Crystal, Space group, Theory, Estimated E_g [eV]
Y5Sn2Se2, Cmce, ML-r²SCAN, 0.00
Ba1 Ga2 Mg1 Pt1, P3m1, ML-r²SCAN, 0.00
In1 Sc4 Zr4, I4/mmm, ML-r²SCAN, 0.00
Ba4NiAs10O30, C2, ML-r²SCAN+U, 3.34
H6 Mn1 Tl3, R-3m, ML-r²SCAN, 0.00
Ca6 O18 Te3 Y2, P4/ncc, ML-r²SCAN, 3.61
Be2 F30 Li8 Pb3 Zn6, Fddd, ML-r²SCAN, 5.31
Ti5Al11, P4mm, ML-r²SCAN, 0.00
Sc2Co2Se5, C2/c, ML-r²SCAN+rVV10, 0.51
Al1 F6 K1 Rb2, Fm-3m, ML-r²SCAN, 7.65
Ta3Mo4, R-3m, ML-r²SCAN, 0.00
Mn1 Sc1 Ti2, I4/mmm, ML-r²SCAN, 0.00
Ba3 Mn3 S4 Se3 Zn1, P2_1, ML-r²SCAN, 2.05
FeHf4Se8, C2/m, ML-r²SCAN, 0.00
CH3N4NaO2, P21/c, ML-r²SCAN+rVV10, 4.27
S7 Sr3, C2/m, ML-r²SCAN, 1.61